{"formula": "mercury cadmium sulfide Hg3CdS4", "sg": "P-43m", "xc": "ML-r²SCAN", "remark": "without LO-TO splitting", "highest-frequency Γ mode without LO–TO splitting [cm^-1]": 277}
{"formula": "Ge3Sb2Te2S4", "sg": "R-3m", "xc": "ML-r²SCAN+rVV10", "remark": "without LO-TO splitting", "highest-frequency Γ mode without LO–TO splitting [cm^-1]": 269}
{"formula": "magnesium niobium oxide Mg3Nb2O8", "sg": "Cmce", "xc": "ML-r²SCAN", "remark": "without LO-TO splitting", "highest-frequency Γ mode without LO–TO splitting [cm^-1]": 886}
{"formula": "BaBON", "sg": "P21/c", "xc": "ML-r²SCAN", "remark": "without LO-TO splitting", "highest-frequency Γ mode without LO–TO splitting [cm^-1]": 1415}
{"formula": "Ba5Ti2O11", "sg": "C2/c", "xc": "ML-r²SCAN", "remark": "without LO-TO splitting", "highest-frequency Γ mode without LO–TO splitting [cm^-1]": 944}
{"formula": "tin zinc oxide SnZn2O3", "sg": "P-4m2", "xc": "ML-B3LYP", "remark": "without LO-TO splitting", "highest-frequency Γ mode without LO–TO splitting [cm^-1]": 612}
{"formula": "BaCu2MgSb2O", "sg": "P-421m", "xc": "ML-r²SCAN+rVV10", "remark": "without LO-TO splitting", "highest-frequency Γ mode without LO–TO splitting [cm^-1]": 409}
{"formula": "cesium silver thorium fluoride Cs2AgThF6", "sg": "Fm-3m", "xc": "ML-r²SCAN", "remark": "without LO-TO splitting", "highest-frequency Γ mode without LO–TO splitting [cm^-1]": 450}
{"formula": "Ga4MnBaSb4As2Se5", "sg": "R3m", "xc": "ML-r²SCAN", "remark": "without LO-TO splitting", "highest-frequency Γ mode without LO–TO splitting [cm^-1]": 264}
{"formula": "TiSnO4", "sg": "I-4m2", "xc": "ML-r²SCAN", "remark": "without LO-TO splitting", "highest-frequency Γ mode without LO–TO splitting [cm^-1]": 756}
{"formula": "Lu2OF4", "sg": "Cmmm", "xc": "ML-r²SCAN", "remark": "without LO-TO splitting", "highest-frequency Γ mode without LO–TO splitting [cm^-1]": 597}
{"formula": "Ca2CoSbO6", "sg": "Pm-3m", "xc": "ML-r²SCAN+U", "remark": "without LO-TO splitting", "highest-frequency Γ mode without LO–TO splitting [cm^-1]": 780}